ordered AgIn0.5Al0.5Se2(010) (Pbam, #55) was studied in ML-r²SCAN, where its height of occupied surface states above the valence-band maximum (VBM) equals 0.161 eV.
The (10-10) surface of ScGaO3 (P63/mmc) was studied in ML-r²SCAN, where its height of occupied surface states above the valence-band maximum (VBM) equals 0.223 eV.
The (130) surface of BaCuScS3 (Cmcm) was studied in ML-r²SCAN, where its height of occupied surface states above the valence-band maximum (VBM) equals 0.180 eV.
The (210) facet of monteponite (cadmium(II) oxide) was studied in ML-r²SCAN, where its height of occupied surface states above the valence-band maximum (VBM) equals 0.206 eV.
Within ML-r2SCAN+rVV10, the (103) surface of AgSc5Se8 (P-42m) is found to have a height of occupied surface states above the valence-band maximum (VBM) of 0.160 eV.
Within ML-r²SCAN, GaNaS2(100) (Pna21, #33) is found to have a height of occupied surface states above the valence-band maximum (VBM) of 0.59 eV.
Co2Sc2Mg2K6O11(11-2) (P-1, #2) was studied in ML-r2SCAN+U, where its height of occupied surface states above the valence-band maximum (VBM) equals 0.285 eV.
Within ML-r2SCAN+U, the (10-1) surface of NaPdF4 (P21/c) is found to have a height of occupied surface states above the valence-band maximum (VBM) of 0.238 eV.